At the ML-r2SCAN, against HSE06's band edges level, Cr(Ge) in BaGeN₂ (Pbca, #61) shows a depth of the deepest CTL from the closest band edge of 1.39 eV.